Estimated by a model fitted to DFT

Q: What does surrogate r²SCAN give for diffusion of interstitial Sr in tetragonal SnO (+2 charge state)?
A: The migration barrier is 0.82 eV.

Task: estimate the ML-estimated HSE06 result for a H interstitial defect adjacent to a Be atom occupying a Ge lattice site in argutite (GeO₂) (remark: shallow levels aren't counted).
Answer: acceptor level (−/0) above Ev 0.85 eV

Task: estimate the estimated HSE06 result for a Cr interstitial defect adjacent to a Ga atom occupying a Hf lattice site in monoclinic HfZrO₄ (space group #7) (long-range-ordered alloy) (remark: shallow levels aren't counted).
Answer: triple acceptor level (3−/2−) above Ev 5.24 eV

Q: What does estimated HSE06 give for a Cr interstitial defect adjacent to a Ti atom occupying an Al lattice site in sapphire (Al₂O₃)?
A: The E_bind for (Ti_Al-Crᵢ)•••• formed from Ti_Al• + Crᵢ••• (positive means attraction) is -1.3 eV.

Q: What does surrogate HSE06 give for a Si atom occupying a N lattice site adjacent to a Be atom occupying an Al lattice site in 2H-AlN (remark: shallow levels aren't counted)?
A: The double acceptor level (2−/−) below Ec is 2.07 eV.

Task: estimate the ML-HSE06 result for a W atom occupying a Hf lattice site adjacent to a Lu atom occupying a Hf lattice site in o-HfO₂ (space group #29) (remark: shallow levels aren't counted).
Answer: double acceptor level (2−/−) below Ec 1.1 eV

Q: What does surrogate r²SCAN give for vacancy-assisted diffusion of substitutional Y on N sites in rock-salt TiN?
A: The migration barrier is 3.66 eV.

Task: estimate the surrogate HSE06 result for Al on Si's site next to Cl on C's site in 4H-SiC (space group P63mc).
Answer: E_bind for n-type limit, EF = Ec (positive means attraction) 0.58 eV

Q: What does ML-predicted r²SCAN give for diffusion of interstitial Ru in ordered zinc-blende InGaAs₂ (+1 charge state)?
A: The migration barrier is 0.54 eV.

Task: estimate the surrogate r²SCAN result for diffusion of interstitial Ca in rhombohedral YOF (+2 charge state).
Answer: migration barrier 1.53 eV

Task: estimate the estimated HSE06 result for diffusion of interstitial Al in tetragonal ZrO₂ (+1 charge state).
Answer: migration barrier 1.74 eV

Task: estimate the ML-estimated HSE06 result for Ag on Si's site next to interstitial Li in diamond cubic Si (space group Fd-3m).
Answer: E_bind for (Ag_Si-Liᵢ)• formed from Ag_Si× + Liᵢ• (positive means attraction) 0.42 eV

Q: What does surrogate HSE06 give for a Si atom occupying a S lattice site adjacent to a B atom occupying a Mo lattice site in 2H-MoS₂ (space group #194) (remark: shallow levels aren't counted)?
A: The triple acceptor level (3−/2−) above Ev is 1.4 eV.

Task: estimate the ML-HSE06 result for a Cr interstitial defect adjacent to substitutional As in diamond-cubic Ge (remark: shallow levels aren't counted).
Answer: double donor level (+/2+) above Ev 0.3 eV

Task: estimate the surrogate HSE06 result for a F interstitial defect adjacent to substitutional Ge in diamond (C).
Answer: E_bind for (Ge_C-Fᵢ)′ formed from Ge_C× + Fᵢ′ (positive means attraction) -0.27 eV

Q: What does estimated r²SCAN give for Bi migration by the vacancy mechanism in Nb (space group Im-3m) (bcc, on Nb's site, paired with a vacancy of Nb)?
A: The migration barrier is 1.14 eV.

Task: estimate the ML-predicted HSE06 result for a Mg atom occupying an In lattice site adjacent to a Be atom occupying an In lattice site in c-In₂O₃.
Answer: E_bind for (Be_In-Mg_In)′′ formed from Be_In′ + Mg_In′ (positive means attraction) -0.33 eV

Task: estimate the estimated HSE06 result for a H interstitial defect adjacent to a H interstitial defect in bixbyite Y₂O₃.
Answer: E_bind for n-type limit, EF = Ec (positive means attraction) -0.29 eV

Q: What does estimated HSE06 give for a Sb atom occupying a Ga lattice site adjacent to a N atom occupying an O lattice site in β-Ga₂O₃?
A: The E_bind for (N_O-Sb_Ga)•• formed from N_O× + Sb_Ga•• (positive means attraction) is 0.15 eV.

Task: estimate the ML-estimated HSE06 result for a Ga interstitial adjacent to a La atom occupying a Ga lattice site in zinc-blende GaP.
Answer: E_bind for (La_Ga-Gaᵢ)••• formed from La_Ga× + Gaᵢ••• (positive means attraction) 0.5 eV

Task: estimate the ML-HSE06 result for an In vacancy adjacent to an As atom occupying an In lattice site in monoclinic InGaZnO₄ (space group #10) (long-range-ordered alloy) (remark: shallow levels aren't counted).
Answer: transition level (0/2+) above Ev 0.75 eV

Q: What does ML-r²SCAN give for Se migration by the interstitial mechanism in TiO2 (space group I41/amd) (anatase, charge +2)?
A: The migration barrier is 1.19 eV.

Task: estimate the ML-HSE06 result for a Ti atom occupying a B lattice site adjacent to a Li atom occupying a B lattice site in h-BN (space group #194) (remark: shallow levels aren't counted).
Answer: donor level (0/+) above Ev 1.37 eV

Q: What does surrogate r²SCAN give for Pd migration by the vacancy mechanism in TiC (space group Fm-3m) (rock-salt, on C's site, paired with a vacancy of C)?
A: The migration barrier is 4.86 eV.

Task: estimate the estimated HSE06 result for a Ni interstitial defect adjacent to a Zn atom occupying an In lattice site in zinc-blende InP (remark: shallow levels aren't counted).
Answer: donor level (0/+) above Ev 0.61 eV

Q: What does ML-r²SCAN give for diffusion of interstitial Co in zinc-blende AlAs (+2 charge state)?
A: The migration barrier is 0.66 eV.

Task: estimate the surrogate r²SCAN result for Ge migration by the interstitial mechanism in CaF2 (space group Fm-3m) (fluorite-type, charge +4).
Answer: migration barrier 2.33 eV

Q: What does ML-predicted HSE06 give for a Ni interstitial defect adjacent to a Te atom occupying an O lattice site in cuprite (Cu₂O)?
A: The E_bind for (Te_O-Niᵢ)•• formed from Te_O× + Niᵢ•• (positive means attraction) is 0.37 eV.

Task: estimate the ML-HSE06 result for La on Hf's site next to interstitial Cl in HfSiO4 (space group I41/amd).
Answer: E_bind for p-type limit, EF = Ev (positive means attraction) 0.54 eV

Q: What does estimated HSE06 give for a Ga interstitial adjacent to a Ge atom occupying a Ga lattice site in wurtzite GaN (space group #186)?
A: The E_bind for neutral pair from neutral constituents (positive means attraction) is 0.37 eV.

Q: What does estimated HSE06 give for a Sn atom occupying a La lattice site adjacent to a Hf atom occupying a La lattice site in hexagonal La₂O₃?
A: The E_bind for (Hf_La-Sn_La)′′′′ formed from Hf_La′ + Sn_La′′′ (positive means attraction) is 0.38 eV.

Q: What does estimated HSE06 give for C on O's site next to interstitial Co in rutile SnO2 (space group P42/mnm)?
A: The E_bind for (C_O-Coᵢ)•••••• formed from C_O•••• + Coᵢ•• (positive means attraction) is -2.22 eV.